# Machine-learning estimates for known or invented materials

Calculations on ZnF2(100)/CuInSe2(110) with ML-r2SCAN+rVV10 (remark: this method failed a lab check) yield a work of separation (WoS) of 0.6 J m-2. Calculations on P4/nmm SmSF(001) on Fd-3m Ge(100), fit 2 with ML-r2SCAN+rVV10 (remark: this method failed a lab check) yield a work of separation (WoS) of 0.9 J m-2. With ML-r2SCAN+rVV10, we obtain for P63/mmc Nb4AlC3(0001) on P63/mmc Sr(0001) (remark: this method failed a lab check) a work of separation (WoS) of 2.0 J m-2. Calculations on LaOF(101)/Ba2BiSbO6(01-12) with ML-r2SCAN+rVV10 (remark: this method failed a lab check) yield a work of separation (WoS) of 0.8 J m-2. With ML-r2SCAN+rVV10, we obtain for R-3m Sb(0001) on P42/nmc ZrO2(001) (remark: this method failed a lab check) a work of separation (WoS) of 0.3 J m-2. With ML-r2SCAN+rVV10, we obtain for RbGeI3(100)/ZnGa2O4(100) (remark: this method failed a lab check) a work of separation (WoS) of 1.1 J m-2. Calculations on Ba2OTe(001)/Ba2ZrS4(001) with ML-r2SCAN+rVV10 (remark: this method failed a lab check) yield a work of separation (WoS) of 0.5 J m-2. With ML-r2SCAN+rVV10, we obtain for ZnTe(111)A/BaSi2O5(100) (remark: this method failed a lab check) a work of separation (WoS) of 0.5 J m-2.